Estimated by a model fitted to DFT

ZrO2, interstitial Sb atom [+1], tetragonal / estimated HSE06 / hopping barrier for long-range diffusion: 1.27 eV
ZrSiO4 (I41/amd), interstitially diffusing Sn in charge state 0, zircon-type / ML-predicted HSE06 / rate-limiting migration barrier: 0.4 eV
alpha-Al2O3 (R-3c), nearest-neighbour configuration of substitutional Sc on the Al site and one Lu atom in place of a host Al atom / ML-predicted HSE06 / neutral complex dissociation energy: 0.09 eV
alpha-quartz GeO2, C_O-K_i pair / ML-HSE06 (remark: shallow levels aren't counted) / charge transition level (0/-1) below the conduction band minimum: 1.93 eV